# Approximate values from a learned model for possibly hypothetical materials (not calculations)

1. AgBi(CO3)2 (space group No. 15): ML-r2SCAN meta-GGA electronic permittivity 3.73
2. SrLa2SnO6 (space group No. 148): ML-r2SCAN meta-GGA electronic permittivity 4.05
3. MgSn2F6 (space group No. 14): ML-HSE06 hybrid DFT electronic permittivity 2.51
4. NaSmSiSe4 (space group No. 4): ML-r2SCAN and r2SCAN+rVV10 electronic permittivity 5.50
5. Cs2Ti4O9 (space group P-3c1): ML-r2SCAN meta-GGA electronic permittivity by r2SCAN 4.15
6. Cd3Nb6O11 (space group P-3m1): ML-HSE06, on the structure from r2SCAN+rVV10 electronic permittivity in HSE06 7.53
7. Ba2BeTe3 (space group No. 62): ML-r2SCANh electronic permittivity 6.00
8. germanium diphosphide (GeP2) (space group No. 14): ML-r2SCAN meta-GGA electronic permittivity 9.5
9. KTi11CoNiTe2O24 (space group No. 139): ML-r2SCAN+U and HSE06 electronic permittivity 4.89
10. NaMgWN3 (space group No. 12): ML-r2SCAN meta-GGA electronic permittivity by r2SCAN 5.04
11. Ca3ZnCl6F2 (space group No. 5): ML-PBEsol+U electronic permittivity 2.81
12. HgZn3Te4 (space group No. 31): ML-HSE06 hybrid DFT electronic permittivity 7.96